Estimated by a model fitted to DFT

Q: What does ML-predicted HSE06 give for substitutional Sn on the Ga sublattice next to interstitial Cu in beta-Ga2O3 (space group C2/m)?
A: The binding energy of the pair in charge state 0 is 0.8 eV.

Q: What does estimated HSE06 give for the 1NN complex of the Mn-on-Ga substitution with Mo on the Ga sublattice in wurtzite GaN (space group P63mc) (remark: shallow levels aren't counted)?
A: The transition level above valence band (+3/+2) is 0.36 eV.

Task: estimate the estimated HSE06 result for Si on N's site next to Zr on B's site in hexagonal BN.
Answer: charge-conserving binding energy for Si_N(0) + Zr_B(+1) → Si_N–Zr_B(+1) 1.21 eV

Q: What does ML-estimated r2SCAN give for Al(i)^+1 in zinc-blende InP?
A: The migration barrier is 1.2 eV.